Rough figures, taken from calculations and perturbed at random

[approximate HSE] HfZrO4 (Pc), Y on Zr's site next to Y on Zr's site, an ordered alloy: E_c − ε(0/2-) = 4.76 eV